# A fitted model's guesses for real and hypothetical materials (not first-principles results)

* Ba<sub>2</sub>ZnTe<sub>2</sub>F<sub>2</sub> (P-4m2): ML-r2SCAN CBM effective mass 0.3 m_e
* Hf4CrNiO12 (I4/mmm): ML-r2SCAN+U CBM effective mass 2.4 m_e